Formula, Space group, Theory, Result
MoCr3B4, Imm2, ML-r²SCAN, interband ε2 (0.5 eV) 74
tetragonal SrAuMg₃, I4mm, ML-r²SCAN, interband ε2 (2 eV) 9.1
triclinic Ba₄BiZnW₂O₁₂, P1̄, ML-r²SCAN shifted to the HSE06 gap, refractive index at 589 nm 2.22
HgH, I4/mmm, ML-r²SCAN + spin-orbit coupling, valence spin splitting coefficient α 0.0000 eV Å